Machine-learning estimates (not calculations).

[ML-r²SCAN] BaZnGe in P-1: ε2 at 0.75 eV excluding the intraband (Drude) term = 15
[ML-r²SCAN] Mg₂Ni₉BRhC in Amm2: ε2 at 0.75 eV excluding the intraband (Drude) term = 66
[ML-r²SCAN] ordered Hf₀.₅Ti₀.₅Rh in Amm2: ε2 at 0.75 eV excluding the intraband (Drude) term = 45
[ML-r²SCAN] ZrTi3Sn2N2 in R-3: ε2 at 0.75 eV excluding the intraband (Drude) term = 43
[ML-r²SCAN] Mg₂Zn₅PdB₂ in P4/mbm: ε2 at 0.75 eV excluding the intraband (Drude) term = 54
[ML-r²SCAN] Mg₄₉Co₃TcNi₂₁ in P2₁/c: ε2 at 0.75 eV excluding the intraband (Drude) term = 60
[ML-r²SCAN] Sc₃CuAu₂Zn₃ in P-62m: ε2 at 0.75 eV excluding the intraband (Drude) term = 41
[ML-r²SCAN] BaSrAgIn in Amm2: ε2 at 0.75 eV excluding the intraband (Drude) term = 35
[ML-r²SCAN] Cr4CuZn in P4/mmm: ε2 at 0.75 eV excluding the intraband (Drude) term = 20
[ML-r²SCAN] Th₂Cu₉Sb₃Pt₁₈ in Pmmn: ε2 at 0.75 eV excluding the intraband (Drude) term = 61
[ML-r²SCAN] Pd₂Cd₃ in P4₁32: ε2 at 0.75 eV excluding the intraband (Drude) term = 51
[ML-r²SCAN] MoNi₁₄Cu in P4/mmm: ε2 at 0.75 eV excluding the intraband (Drude) term = 90
[ML-r²SCAN] BaAgAu₂Zn in I-4m2: ε2 at 0.75 eV excluding the intraband (Drude) term = 39
[ML-r²SCAN] V2CuGa5 in P21/c: ε2 at 0.75 eV excluding the intraband (Drude) term = 30
[ML-r²SCAN] BaNb₂B₂ in I4/mmm: ε2 at 0.75 eV excluding the intraband (Drude) term = 24
[ML-r²SCAN] Y₆ZnSn₂ in P-62m: ε2 at 0.75 eV excluding the intraband (Drude) term = 23